At the ML-r2SCAN+rVV10 with HSE06 band edges level, MoS$_{2}$ monolayer in contact with RhTe$_{2}$ (remark: this method failed a lab check) shows an E$_{c}$ − E$_{F}$ at the interface of 0.8 eV.

According to ML-DFT-r2SCAN, intermetallic Sr$_{3}$Ca$_{12}$Mg (P4/mmm) has an estimated band gap E$_{g}$ of 0.0 eV.

According to ML-DFT-r2SCAN, the (001) surface of YAg4In2 (I4/mmm) has a surface formation energy of 0.9 J m-2.

According to ML-DFT-r2SCAN, the (110) surface of Sr2LaMoO5 (Cm) has a surface formation energy of 1.0 J m-2.

At the ML-DFT-r2SCAN level, LiDyS$_{2}$ (lithium dysprosium sulfide) (P$\bar{1}$) shows a static k value of 18.

According to ML-r2SCANh, Ag16SnSi7Te16S8 (Pm) has a formation energy of -0.2 eV per atom.

According to ML-DFT-r2SCAN, Si$_{9}$Hg$_{4}$Se$_{3}$S$_{22}$ (R3m) has an orientation-averaged linear expansion coefficient α(300 K) of 13 10⁻⁶/K.

At the ML-r2SCAN with HSE06's shift level, amorphous Al87Y13 oxide (remark: a learned potential made the glass; this method failed a lab check) shows an estimated optical band gap (Tauc) of 5.8 eV.

According to ML-DFT-HSE06, amorphous GaGeAsTeS (atomic ratio Ga:Ge:As:Te:S = 7:11:22:12:48) (remark: a learned potential made the glass) has an estimated E$_{gap}$ (excl. tail states) of 2.2 eV.

At the ML-DFT-HSE06 level, ordered PtSe$_{0.5}$S$_{0.5}$ (P$\bar{4}$m2) shows an ε$_{∞}$ of 11.

According to ML-r2SCAN+rVV10, K2Ba9Hg2As5Pd3 (C2/m) has an estimated band gap E$_{g}$ of 0.0 eV.

According to ML-r2SCAN+rVV10 and HSE06, Ti3Br8 (P21/c) has an ε$_{∞}$ of 4.2.

According to ML-r2SCAN+rVV10, TaN(10$\bar{1}$0) (tungsten carbide structure) with a Cd(0001) overlayer (remark: this method failed a lab check) has a separation work of 1.0 J m-2.

According to ML-DFT-r2SCAN, HfY deposited on a-ZrO$_{2}$, interfacial oxygen 2 nm⁻² (remark: a learned potential made the glass; this method failed a lab check) has an effective work function (EWF) of 3.5 eV.

At the ML-DFT-HSE06 level, a Sn-on-Mg antisite defect in magnesium orthostannate (Cmmm) (remark: further charges may be stable) shows a transition level ε(0/+) measured from the VBM of 3.7 eV.

According to ML-r2SCAN+rVV10, amorphous Hf$_{18.2}$Zr$_{10.6}$B$_{5.5}$O$_{65.8}$ (remark: a learned potential made the glass) has a mass per unit volume of 7.3 g/cc.

At the ML-DFT-r2SCAN level, Al$_{3}$TaO$_{7}$ (aluminum tantalum oxide) (R3m) shows an average electron effective mass of 3 m0.

According to ML-DFT-r2SCAN, YPt4Ga (Cmmm) has an estimated band gap E$_{g}$ of 0.0 eV.

According to ML-DFT-r2SCAN, ScH$_{2}$ on GaSb(100) has a specific interface energy γ$_{i}$ of 0.5 J m-2.

According to ML-DFT-r2SCAN, amorphous FeWB (atomic ratio Fe:W:B = 73:16:11) (remark: a learned potential made the glass) has a formation energy per atom of 0.2 eV per atom.

According to ML-r2SCAN+rVV10, sodium tantalum chloride (P2$_{1}$/c) has a bulk modulus K of 16 GPa.

According to ML-r2SCAN+rVV10, Im-3m Mo(100) on Pm-3m ScPt3(110), fit 4 (remark: this method failed a lab check) has an ideal work of separation (W$_{sep}$) of 5.0 J m-2.

According to ML-DFT-r2SCAN, B in Ta at 800 K has a ΔG$_{seg}$ (bulk → GB) of -2.6 eV.

According to ML-r2SCAN+rVV10, GaP(110) on CoB(210), coincidence cell 2 (remark: this method failed a lab check) has an ideal work of separation (W$_{sep}$) of 1.9 J m-2.

According to ML-RPBE, the (11-26) surface of Ti3MoN (R3m) has a RPBE ΔE$_{ads}$(*H) of -1.1 eV.

According to ML-DFT-r2SCAN, Y$_{2}$ZrO$_{5}$ (yttrium zirconium oxide) (P2$_{1}$/c) has a valence-band hole effective mass of 3.2 m0.

At the ML-r2SCAN+rVV10 level, monoclinic PrCuS2(001) on tetragonal Sr4P2O(001) (remark: this method failed a lab check) shows an ideal work of separation (W$_{sep}$) of 1.0 J m-2.

At the ML-DFT-r2SCAN level, CdSiP$_{3}$N$_{7}$ (P4/nbm) (remark: without LO-TO splitting) shows a highest optical phonon frequency at Γ of 1318 1/cm.

According to ML-DFT-HSE06, C$_{16}$H$_{18}$ClNO$_{2}$S (P$\bar{1}$) has an estimated band gap E$_{g}$ of 4.4 eV.

At the ML-DFT-r2SCAN level, HfSiSe$_{5}$ (Cmc2$_{1}$) shows an ε$_{∞}$ of 7.7.

At the ML-DFT-r2SCAN level, the (101) facet of RbNdTiO$_{4}$ (rubidium neodymium titanium oxide) (P4/nmm) (from the bulk band edges) (remark: 4f levels left out) shows an ionization potential of 4.6 eV.

At the ML-DFT-r2SCAN level, intermetallic CoPdRu$_{6}$ (R3m) shows a G of 148 GPa.